Surrogate-model predictions

silicon(IV) oxide (P3₂21), boron hopping between interstitial positions, α-quartz, 1+ charge state
functional: ML-DFT-r2SCAN
migration barrier: 1.5 eV

zinc monoselenide, zinc-vacancy-assisted migration of zinc-site iron, 3- charge state
functional: estimated DFT-r2SCAN
migration barrier: 1.3 eV

red copper oxide (Pn3̄m), tantalum hopping between interstitial positions, cuprite, 2+ charge state
functional: ML-estimated DFT-r2SCAN
migration barrier: 0.68 eV

GeO2 (P3121), vanadium migration by the interstitial mechanism, α-quartz, charge +3
functional: ML-DFT-HSE06
migration barrier: 1.11 eV

tin(IV) oxide (P4₂/mnm), platinum hopping between interstitial positions, rutile, neutral charge state
functional: ML-DFT-r2SCAN
migration barrier: 0.81 eV

zirconium(IV) oxide (P2₁/c), silicon hopping between interstitial positions, monoclinic, neutral charge state
functional: ML-estimated DFT-r2SCAN
migration barrier: 2.09 eV

ZnO (P63mc), Fe migration by the interstitial mechanism, wurtzite, charge +3
functional: ML-predicted DFT-r2SCAN
migration barrier: 0.82 eV

yttrium aluminium garnet (Ia3̄d), tin hopping between interstitial positions, garnet, neutral charge state
functional: surrogate DFT-HSE06
migration barrier: 0.63 eV

SiC (F-43m), Mn migration by the interstitial mechanism, 3C, charge +3
functional: ML-estimated DFT-r2SCAN
migration barrier: 2.95 eV

Au (Fm-3m), Zn migration by the vacancy mechanism, fcc, on Au's site, paired with a vacancy of Au
functional: ML-DFT-r2SCAN
migration barrier: 0.57 eV

scandium sesquioxide (Ia3̄), scandium-vacancy-assisted migration of scandium-site lutetium, bixbyite, 3- charge state
functional: estimated DFT-HSE06
migration barrier: 2.97 eV

zinc telluride, tellurium-vacancy-assisted migration of tellurium-site oxygen, 4+ charge state
functional: estimated DFT-r2SCAN
migration barrier: 1.32 eV

magnesium monoxide, magnesium-vacancy-assisted migration of magnesium-site iron, 2- charge state
functional: surrogate DFT-r2SCAN
migration barrier: 2.04 eV

titanium(IV) oxide (P4₂/mnm), manganese hopping between interstitial positions, rutile, 2+ charge state
functional: ML-predicted DFT-HSE06
migration barrier: 1.17 eV

strontium titanium trioxide (I4/mcm), tungsten hopping between interstitial positions, tetragonal, 4+ charge state
functional: ML-DFT-HSE06
migration barrier: 2.61 eV

AlAs (F-43m), O migration by the interstitial mechanism, zinc-blende, charge 0
functional: estimated DFT-r2SCAN
migration barrier: 1.97 eV

indium monophosphide, ruthenium hopping between interstitial positions, neutral charge state
functional: ML-predicted DFT-HSE06
migration barrier: 0.97 eV

aluminum(III) oxide (R3̄c), arsenic hopping between interstitial positions, corundum, 3+ charge state
functional: surrogate DFT-HSE06
migration barrier: 3.02 eV

gallium monophosphide, nitrogen hopping between interstitial positions, 2- charge state
functional: surrogate DFT-r2SCAN
migration barrier: 1.35 eV

MoS2 (P63/mmc), Sb migration by the interstitial mechanism, bulk 2H, charge +1
functional: ML-estimated DFT-r2SCAN
migration barrier: 0.9 eV

boron monoarsenide (F4̄3m), boron-vacancy-assisted migration of boron-site zirconium, zinc-blende, 2+ charge state
functional: surrogate DFT-HSE06
migration barrier: 4 eV

metallic silver, silver-vacancy-assisted migration of silver-site zirconium
functional: ML-estimated DFT-r2SCAN
migration barrier: 0.7 eV

hafnium(IV) oxide (P2₁/c), vanadium hopping between interstitial positions, monoclinic, 5+ charge state
functional: estimated DFT-r2SCAN
migration barrier: 2.13 eV

yttrium sesquioxide (Ia3̄), hafnium hopping between interstitial positions, bixbyite, 4+ charge state
functional: surrogate DFT-r2SCAN
migration barrier: 2.04 eV

aluminium nitride, rhenium hopping between interstitial positions, 1+ charge state
functional: ML-estimated DFT-r2SCAN
migration barrier: 2.44 eV

diindium trioxide (Ia3̄), titanium hopping between interstitial positions, bixbyite, 2+ charge state
functional: surrogate DFT-r2SCAN
migration barrier: 1.53 eV

beryllium monoxide (P6₃mc), beryllium-vacancy-assisted migration of beryllium-site titanium, wurtzite, 2- charge state
functional: estimated DFT-r2SCAN
migration barrier: 2.36 eV

yttrium oxide fluoride (R3̄m), antimony hopping between interstitial positions, rhombohedral, 1+ charge state
functional: surrogate DFT-r2SCAN
migration barrier: 1.5 eV

cadmium(II) telluride, nitrogen hopping between interstitial positions, 1- charge state
functional: estimated DFT-HSE06
migration barrier: 1.05 eV

indium gallium zinc oxide (P2/m), calcium hopping between interstitial positions, ordered crystalline, 2+ charge state
functional: surrogate DFT-HSE06
migration barrier: 1.1 eV

lanthanum sesquioxide (P3̄m1), tantalum hopping between interstitial positions, hexagonal, 5+ charge state
functional: estimated DFT-HSE06
migration barrier: 1.91 eV

C (Fd-3m), Cu migration by the vacancy mechanism, diamond-cubic, on C's site, paired with a vacancy of C, charge +1
functional: ML-DFT-HSE06
migration barrier: 6.93 eV